Values estimated by a neural network for possibly hypothetical materials (not calculations).

[ML-r2SCAN meta-GGA] K₂B₂Se₃O in C2, monoclinic: estimated band-gap energy = 2.97 eV
[ML-r2SCAN meta-GGA] LaMn₂Si (lanthanum manganese silicide) in R3m, rhombohedral: estimated band-gap energy = 0.00 eV
[ML-r2SCAN meta-GGA] Ba6CuGe2Pd5 in Pmm2: estimated band-gap energy = 0.00 eV
[ML-r2SCAN meta-GGA] LaYAg2 in Cmmm: estimated band-gap energy = 0.00 eV